Machine-learning estimates, not calculations

{"compound": "Hf0.5Zr0.5O2 in hafnia's polar orthorhombic form, with Hf and Zr in alternate (001) planes", "system": "Mg on the Hf site beside Li substituting for Zr", "method": "ML-predicted HSE06", "pair binding energy at total charge -2 [eV]": 0.85}
{"compound": "monoclinic HfO2", "system": "nearest-neighbor pair of a Li atom at an interstitial site and interstitial C", "method": "estimated HSE06", "remark": "shallow levels aren't counted", "location of ε(+2/+1) above the valence band edge [eV]": 2.74}
{"compound": "bixbyite Y2O3", "system": "Sc at a site normally held by Y in the first coordination shell of the N_i defect", "method": "surrogate HSE06", "complex binding energy for total charge -2 [eV]": 0.31}
{"compound": "beta-Si3N4", "space_group": "P63/m", "system": "nearest-neighbor pair of a Sc atom occupying a Si site and P on the Si site", "method": "estimated HSE06", "binding energy of the -2 complex [eV]": -0.02}
{"compound": "2H-WSe2", "system": "substitutional Zr on the W sublattice beside Nb replacing a W atom", "method": "estimated HSE06", "fixed-charge binding energy (q = -1) [eV]": -0.05}
{"compound": "Y3Al5O12", "space_group": "Ia-3d", "system": "B migration by the interstitial mechanism, garnet, charge -1", "method": "ML-predicted HSE06", "migration barrier [eV]": 1.26}
{"compound": "β-Ga2O3", "space_group": "C2/m", "system": "Sn at a site normally held by Ga in the first coordination shell of one Mn atom in an interstitial position", "method": "estimated HSE06", "binding energy at E_F = mid-gap [eV]": -0.94}
{"compound": "zinc-blende BAs", "system": "Ba on the B site paired with a B vacancy with charge +2", "method": "ML-predicted HSE06", "kinetic barrier to long-range diffusion [eV]": 3.97}
{"compound": "wurtzite AlN", "system": "Ge on Al's site next to In on Al's site", "method": "surrogate HSE06", "association energy for Ge_Al(+1) + In_Al(0) → Ge_Al–In_Al(+1) [eV]": 0}
{"compound": "bulk hexagonal BN", "system": "one Sc atom in place of a host B atom and a single As atom replacing B on neighbouring sites", "method": "ML-predicted HSE06", "binding energy of the pair in charge state +1 [eV]": 0.43}
{"compound": "silicon", "system": "O_Si-Mn_i pair", "method": "ML-estimated HSE06", "fixed-charge binding energy (q = -1) [eV]": 2.14}
{"compound": "rutile (TiO2)", "system": "La_Ti-Cu_i complex", "method": "ML-estimated HSE06", "remark": "shallow levels aren't counted", "charge transition level (+1/0) below the conduction band minimum [eV]": 1.62}
{"compound": "tetragonal GeO2", "system": "substitutional Ga on the Ge site neighboring a vanadium interstitial defect", "method": "estimated HSE", "remark": "shallow levels aren't counted", "(+/0) thermodynamic transition level above the valence band edge [eV]": 3.26}
{"compound": "bulk 2H-MoS2", "system": "single Si atom replacing Mo in the first coordination shell of the Be interstitial", "method": "ML-HSE06", "energy lowering upon pairing, Si_Mo(-2) + Be_i(+2) → Si_Mo–Be_i(0) [eV]": 2.7}
{"compound": "alpha-quartz SiO2", "system": "substitutional P on the O site and the C-on-O substitution on neighbouring sites", "method": "ML-HSE06", "remark": "shallow levels aren't counted", "(-1/-3) level measured from the valence band maximum [eV]": 6.8}
{"compound": "α-Al2O3", "space_group": "R-3c", "system": "Li_Al substitution beside Ca replacing an Al atom", "method": "ML-HSE06", "charge-conserving binding energy for Ca_Al(-1) + Li_Al(-2) → Ca_Al–Li_Al(-3) [eV]": -0.82}
{"compound": "bixbyite In2O3", "system": "K_In substitutional defect with P occupying one In site as its nearest neighbour", "method": "estimated HSE06", "pair binding energy at total charge +1 [eV]": 1.74}
{"compound": "CdTe", "system": "+1 state of Pd on interstitial sites, zinc-blende", "method": "surrogate r2SCAN", "migration barrier [eV]": 0.34}
{"compound": "InGaZnO4", "space_group": "P2/m", "system": "S-on-O substitution and F on the O sublattice on neighbouring sites, an ordered alloy", "method": "ML-predicted HSE06", "pair binding energy at total charge +1 [eV]": 0.17}
{"compound": "alpha-Ge", "system": "Ga on the Ge site paired with an extra, interstitial Cr atom", "method": "ML-HSE06", "energy released by the reaction Ga_Ge(-1) + Cr_i(+1) → Ga_Ge–Cr_i(0) [eV]": 0.51}
{"compound": "monoclinic ZrO2", "system": "Zr vacancy beside a Ga_Zr substitution", "method": "surrogate HSE06", "binding energy of the neutral pair [eV]": 1.01}
{"compound": "SiC", "system": "substitutional S on the C sublattice diffusing with a C vacancy [+2], 3C", "method": "ML-predicted r2SCAN", "long-range migration barrier [eV]": 5.26}
{"compound": "Sc2O3", "system": "Se_O bound to a nearest-neighbour O vacancy, q = 0, bixbyite", "method": "surrogate HSE06", "migration barrier [eV]": 3.25}
{"compound": "HfSiO4", "space_group": "I41/amd", "system": "K_Si-Sn_Hf pair", "method": "ML-HSE06", "binding energy for all-neutral constituents [eV]": 0.89}